Estimated by a model fitted to DFT

With ML-predicted r2SCAN+rVV10, we obtain for YCuS₂ (100) [Pnma] with a CuSbS₂ (001) [Pnma] overlayer a work of separation (WoS) of 0.7 J/m².

With ML-predicted r2SCAN+rVV10, we obtain for Pm-3n V3Sb(110) on Fm-3m NbC(100) a work of separation (WoS) of 4.1 J/m².

Calculations on NiAl (110) on YVO₄ (100) (zircon type) with ML-predicted r2SCAN+rVV10 (remark: this method failed a lab check: a work of adhesion's change between two substrates) yield an interfacial cleavage energy of 0.7 J/m².

Calculations on BaZrO₃ (110) [Pm3̄m] with a FeCo (110) [Pm3̄m] overlayer with ML-predicted r2SCAN+rVV10 (remark: this method failed a lab check: work of separation) yield a work of separation (WoS) of 1.6 J/m².

With ML-predicted r2SCAN+rVV10, we obtain for V (110) on Ta₃N₅ (011) (pseudobrookite type) (remark: this method failed its lab check) an interfacial cleavage energy of 3.6 J/m².

With ML-predicted r2SCAN+rVV10, we obtain for P4/mmm CoPt(101) on R-3m RbTbSe2(11-20) (remark: this method failed a lab check: work of separation) a work of separation (WoS) of 1.5 J/m².

Calculations on Co (111) [Fm3̄m] with a NbIr₃ (111) [Pm3̄m] overlayer with ML-predicted r2SCAN+rVV10 yield a work of separation (WoS) of 4.6 J/m².

With ML-predicted r2SCAN+rVV10, we obtain for CuAlO₂ (112̄0) [P6₃/mmc] with a NbIr (101) [P4/mmm] overlayer (remark: this method failed a lab check: work of separation) a work of separation (WoS) of 2.3 J/m².

With ML-predicted r2SCAN+rVV10, we obtain for ScAlN₂ (100) [Pmc2₁] [wurtzite (11-20)] with a PtCoO₂ (112̄0) [R3̄m] overlayer (remark: this method failed a lab check: work of separation) a work of separation (WoS) of 2.1 J/m².

With ML-predicted r2SCAN+rVV10, we obtain for InGaN₂ (010) [Pmc2₁] [wurtzite (10-10)] with a HfW₂ (100) [Fd3̄m] overlayer (remark: this method failed a lab check: work of separation) a work of separation (WoS) of 3.9 J/m².

With ML-predicted r2SCAN+rVV10, we obtain for Nb₂Se (001) [C2/m] with a Dy (101̄1) [P6₃/mmc] overlayer a work of separation (WoS) of 2.2 J/m².

With ML-predicted r2SCAN+rVV10, we obtain for GaN (110) [F4̄3m] with a Mo₂N (101) [I4₁/amd] overlayer (remark: this method failed a lab check: work of separation) a work of separation (WoS) of 3.8 J/m².

With ML-predicted r2SCAN+rVV10, we obtain for ZnIn₂Te₄ (100) [I4̄] with a TiB (001) [Pnma] overlayer (remark: this method failed a lab check: work of separation) a work of separation (WoS) of 1.8 J/m².

With ML-predicted r2SCAN+rVV10, we obtain for TaTe₄ (100) [P4/mcc] with a TaN (112̄0) [P6̄2m] overlayer a work of separation (WoS) of 0.4 J/m².

Calculations on Yb (100) [Fm3̄m] with a W₂C (111) [Pbcn] overlayer with ML-predicted r2SCAN+rVV10 yield a work of separation (WoS) of 2.7 J/m².

With ML-predicted r2SCAN+rVV10, we obtain for CoPt (100) [P4/mmm] with a SrRuO₃ (010) [Pnma] overlayer a work of separation (WoS) of 3.6 J/m².

Calculations on LiAlGe (110) [F4̄3m] with a V₃Si (110) [Pm3̄n] overlayer with ML-predicted r2SCAN+rVV10 (remark: this method failed a lab check: work of separation) yield a work of separation (WoS) of 3.2 J/m².

Calculations on SiTe₂ (0001) [P3̄m1] with an Ac (111) [Fm3̄m] overlayer with ML-predicted r2SCAN+rVV10 yield a work of separation (WoS) of 1.9 J/m².

Calculations on Nb₂Se (100) [C2/m] with a TiGa₃ (101) [I4/mmm] overlayer with ML-predicted r2SCAN+rVV10 yield a work of separation (WoS) of 2 J/m².

With ML-predicted r2SCAN+rVV10, we obtain for Ta₃AlC₂ (0001) [P6₃/mmc] with an Ac (110) [Fm3̄m] overlayer a work of separation (WoS) of 2.5 J/m².

With ML-predicted r2SCAN+rVV10, we obtain for I4/mmm NbPd3(001) on I-43d Y2C3(100) a work of separation (WoS) of 2.9 J/m².

With ML-predicted r2SCAN+rVV10, we obtain for AgI (100) [F4̄3m] with an Al₂O₃ (100) [C2/m] overlayer a work of separation (WoS) of 0.2 J/m².

With ML-predicted r2SCAN+rVV10, we obtain for Na₂S (110) [Fm3̄m] with a LaGaO₃ (100) [Pnma] overlayer a work of separation (WoS) of 1 J/m².

With ML-predicted r2SCAN+rVV10, we obtain for SnF₃ (110) [Fm3̄m] with a MgB₂ (101̄1) [P6/mmm] overlayer (remark: this method failed a lab check: work of separation) a work of separation (WoS) of 2 J/m².